Q: What does ML-r²SCAN+rVV10 give for Cs2P3 (#69)?
A: The elastic constant C11 is 36 GPa.

Task: estimate the ML-r2SCAN result for ZrAgZnSn (Pmmm).
Answer: elastic constant C11 166 GPa